Estimates from a network trained on simulations for possibly hypothetical materials (not calculations):

Q: What does ML-DFT (r2SCAN) give for SrCa2Zn [P4/nmm]?
A: The R(633 nm) is 77.1 %.